Output of a DFT surrogate for real and hypothetical materials (not first-principles results):

Q: What does ML-r²SCAN give for Ti2O2Te (space group P42/nmc)?
A: The predicted band gap is 0.00 eV.

Q: What does ML-GGA-PBEsol give for Mn3Au5 (space group Cmmm, #65)?
A: The predicted band gap is 0.00 eV.

Q: What does ML-r²SCAN+rVV10 give for Ca2MnSe3 (space group Cmcm)?
A: The predicted band gap is 2.01 eV.

Q: What does ML-r²SCAN+rVV10 give for Cs2RbIn5Br12 (space group Pbcn, #60)?
A: The predicted band gap is 2.29 eV.

Q: What does ML-r²SCAN give for SrLaReN4 (space group P21/m, #11)?
A: The predicted band gap is 2.65 eV.

Task: estimate the ML-GGA-PBEsol result for HoTa2TlB2Mo2 (space group Pnma) (remark: 4f levels left out).
Answer: predicted band gap 0.00 eV

Task: estimate the ML-r²SCAN+rVV10 result for LaThO2N (space group P2/m, #10).
Answer: predicted band gap 2.48 eV

Q: What does ML-r²SCAN give for HfNi12Ga3 (space group P4/mmm, #123)?
A: The predicted band gap is 0.00 eV.

Q: What does ML-r²SCAN+U+rVV10 give for KAgCl4 (space group I4/mcm, #140)?
A: The predicted band gap is 1.30 eV.

Q: What does ML-r²SCAN give for InGa14SbO24 (space group P1)?
A: The predicted band gap is 1.74 eV.

Task: estimate the ML-r²SCAN result for GaPd9Ag2 (space group P4/mmm, #123).
Answer: predicted band gap 0.00 eV

Task: estimate the ML-r²SCAN+U result for LiCa2O2F (space group P-3m1, #164).
Answer: predicted band gap 4.77 eV

Q: What does ML-r²SCAN+rVV10 give for Cr2Mo5WSe13 (space group P312, #149)?
A: The predicted band gap is 0.30 eV.

Q: What does ML-r²SCAN+rVV10 give for CrGe2O7 (space group P63/mmc, #194)?
A: The predicted band gap is 1.17 eV.

Q: What does ML-r²SCAN+U give for BaCrWO6 (space group C2, #5)?
A: The predicted band gap is 1.04 eV.

Q: What does ML-r²SCAN give for YNi4Sn6 (space group R3m, #160)?
A: The predicted band gap is 0.00 eV.